These calculated values have been blurred a little, so none is exact.

If approximate r²SCAN+rVV10 with HSE06 band edges is used for an InOCl/HfS2 van der Waals heterostructure (remark: this method failed a lab check: barrier for holes), the resulting hole barrier from the bottom layer into the top layer is 2.1 eV.
For a MgPSe3/GaTe van der Waals heterostructure (remark: this method failed a lab check: barrier for holes), we find the approximate r²SCAN+rVV10 with HSE06 band edges hole barrier from the bottom layer into the top layer to be 1.01 eV.
This section concerns an InSe/SnS2 van der Waals heterostructure (remark: this method failed a lab check: barrier for holes), whose hole barrier from the bottom layer into the top layer in approximate r²SCAN+rVV10 with HSE06 band edges is about -0.71 eV.
Based on approximate r²SCAN+rVV10 with HSE06 band edges, the hole barrier from the bottom layer into the top layer for MoSeTe on Mo0.75W0.25S2 (remark: this method failed a lab check: barrier for holes) is estimated at about -0.84 eV.
With exchange and correlation described by approximate r²SCAN+rVV10 with HSE06 band edges, the hole barrier from the bottom layer into the top layer for LaOCl on PbI2 (remark: this method failed a lab check: barrier for holes) is 1.6 eV.
The approximate r²SCAN+rVV10 with HSE06 band edges hole barrier from the bottom layer into the top layer for a PtSeTe/HfSeS van der Waals heterostructure (remark: unreliable, as it has next to no gap; this method failed a lab check: barrier for holes) is about -0.9 eV.
For a MgCl2/MoS2 van der Waals heterostructure (remark: this method failed a lab check: barrier for holes), the hole barrier from the bottom layer into the top layer at the approximate r²SCAN+rVV10 with HSE06 band edges level of theory is about 2.88 eV.
The hole barrier from the bottom layer into the top layer for a GeBi2Te4/PtSe2 van der Waals heterostructure (remark: this method failed a lab check: barrier for holes), according to approximate r²SCAN+rVV10 with HSE06 band edges, is about -0.37 eV.
Question: For a GaSe/CdPSe3 van der Waals heterostructure (remark: this method failed a lab check: barrier for holes), what is the hole barrier from the bottom layer into the top layer in approximate r²SCAN+rVV10 with HSE06 band edges? Answer: -0.22 eV.
Method: approximate r²SCAN+rVV10 with HSE06 band edges; property: hole barrier from the bottom layer into the top layer; structure: a Mg(OH)2/PbFI van der Waals heterostructure (remark: this method failed a lab check: barrier for holes); value: -1.6 eV.
This section concerns a PtSSe/PtTeSe van der Waals heterostructure (remark: this method failed a lab check: barrier for holes), whose hole barrier from the bottom layer into the top layer in approximate r²SCAN+rVV10 with HSE06 band edges is 0.67 eV.
System: a LaOI/ZrSeS van der Waals heterostructure (remark: this method failed a lab check: barrier for holes); functional: approximate r²SCAN+rVV10 with HSE06 band edges; hole barrier from the bottom layer into the top layer: 0.7 eV.
Entry for MgBr2 on SnSe2 (remark: this method failed a lab check: barrier for holes): approximate r²SCAN+rVV10 with HSE06 band edges hole barrier from the bottom layer into the top layer = 1.5 eV.
The entry for a Bi2Te3/MoSi2N4 van der Waals heterostructure (remark: this method failed a lab check: barrier for holes) records the approximate r²SCAN+rVV10 with HSE06 band edges hole barrier from the bottom layer into the top layer as about -0.35 eV.
Within approximate r²SCAN+rVV10 with HSE06 band edges, the hole barrier from the bottom layer into the top layer for a MoSSe/WSSe van der Waals heterostructure (remark: this method failed a lab check: barrier for holes) comes to about 0.6 eV.
Approximate r²SCAN+rVV10 with HSE06 band edges | GaSe on HfSeS (remark: this method failed a lab check: barrier for holes) | hole barrier from the bottom layer into the top layer | 0.04 eV
